# Values estimated by a neural network for known or invented materials (not first-principles results)

[ML-r²SCAN] a-SiO2–W3Au interface (remark: a learned potential made the glass; this method failed a lab check): effective workfunction Φ_eff = 4.4 eV
[ML-r²SCAN] a-HfO2–Hf3W interface (remark: a learned potential made the glass; this method failed a lab check): effective workfunction Φ_eff = 3.5 eV
[ML-r²SCAN] a-ZrO2–crystalline Zr3ScC4 interface (remark: a learned potential made the glass; this method failed a lab check): effective workfunction Φ_eff = 3.6 eV
[ML-r²SCAN] largely disordered Ti3Tl on amorphous ZrO2 (remark: a learned potential made the glass; this method failed a lab check): effective workfunction Φ_eff = 3.7 eV
[ML-r²SCAN] a-HfO2–crystalline PdRe interface (remark: a learned potential made the glass; this method failed a lab check): effective workfunction Φ_eff = 4.6 eV
[ML-r²SCAN] Al3Si on amorphous ZrO2 with 4.5 O/nm² between them (remark: a learned potential made the glass; this method failed a lab check): effective workfunction Φ_eff = 3.6 eV
[ML-r²SCAN] BePt on amorphous HfO2 (remark: a learned potential made the glass; this method failed a lab check): effective workfunction Φ_eff = 4.1 eV
[ML-r²SCAN] a-HfO2–Nb3Mg interface (remark: a learned potential made the glass; this method failed a lab check): effective workfunction Φ_eff = 3.4 eV
[ML-r²SCAN] a-HfO2–MgNi interface, with 7 interfacial O atoms per nm² (remark: a learned potential made the glass; this method failed a lab check): effective workfunction Φ_eff = 3.8 eV
[ML-r²SCAN] CrY on amorphous ZrO2 with 2 O/nm² between them (remark: a learned potential made the glass; this method failed a lab check): effective workfunction Φ_eff = 3.5 eV
[ML-r²SCAN] a-SiO2–crystalline Mo3VN4 interface (remark: a learned potential made the glass; this method failed a lab check): effective workfunction Φ_eff = 3.8 eV
[ML-r²SCAN] a-SiO2–largely disordered Sc3W interface (remark: a learned potential made the glass; this method failed a lab check): effective workfunction Φ_eff = 3.3 eV
[ML-r²SCAN] crystalline Hf3MoN4 on amorphous HfSiO4 with 7 O/nm² between them (remark: a learned potential made the glass; this method failed a lab check): effective workfunction Φ_eff = 5.0 eV
[ML-r²SCAN] Pt3Si on amorphous SiO2 (remark: a learned potential made the glass; this method failed a lab check): effective workfunction Φ_eff = 4.9 eV
[ML-r²SCAN] a-ZrO2–Ru3Cr interface (remark: a learned potential made the glass; this method failed a lab check): effective workfunction Φ_eff = 4.3 eV
[ML-r²SCAN] a-Al2O3–crystalline Ti3AlN4 interface (remark: a learned potential made the glass; this method failed a lab check): effective workfunction Φ_eff = 3.3 eV
[ML-r²SCAN] a-SiO2–Rh3Ti interface (remark: a learned potential made the glass; this method failed a lab check): effective workfunction Φ_eff = 4.4 eV
[ML-r²SCAN] a-HfO2–Ti3Mo interface (remark: a learned potential made the glass; this method failed a lab check): effective workfunction Φ_eff = 3.6 eV
[ML-r²SCAN] a-HfO2–crystalline W3Mg interface (remark: a learned potential made the glass; this method failed a lab check): effective workfunction Φ_eff = 3.8 eV
[ML-r²SCAN] a-Al2O3–BaY interface (remark: a learned potential made the glass; this method failed a lab check): effective workfunction Φ_eff = 3.3 eV
[ML-r²SCAN] crystalline Os on amorphous HfSiO4 (remark: a learned potential made the glass; this method failed a lab check): effective workfunction Φ_eff = 5.0 eV
[ML-r²SCAN] largely disordered CdPt on amorphous Al2O3 with 4.5 O/nm² between them (remark: a learned potential made the glass; this method failed a lab check): effective workfunction Φ_eff = 5.6 eV
[ML-r²SCAN] a-HfO2–Ag3Ta interface, with 4.5 interfacial O atoms per nm² (remark: a learned potential made the glass; this method failed a lab check): effective workfunction Φ_eff = 4.7 eV
[ML-r²SCAN] a-HfSiO4–crystalline MoN interface (remark: a learned potential made the glass; this method failed a lab check): effective workfunction Φ_eff = 4.4 eV